Surrogate-model predictions

Within surrogate r2SCAN+rVV10, Ni3Sn4(001) deposited on KGa3(112) (remark: this method failed a lab check: work of separation) is found to have a work of separation of 1.47 J/m².